crystal  space group  method  real part ε1 of the complex permittivity for 633 nm light
InZn2CdO4  #121  ML-r2SCAN  1.6
Sc2WY2  #65  ML-r2SCAN  -0.1
CuMo2Ti2  #139  ML-r2SCAN  1.8
FeNi6Mn  #187  ML-r2SCAN  -7.0
SnZr5Sb3  #193  ML-r2SCAN  -1.9
Ga2Ni3Ta  #123  ML-r2SCAN  0.2
W6GaZr4SeS9  #148  ML-r2SCAN  15.6
AgAu2Sr4  #166  ML-r2SCAN  -6.7